YPS (Pnma, #62), for T = 300 K by ML-r2SCAN meta-GGA -> c-axis phonon thermal conductivity kph 4 W/(m K)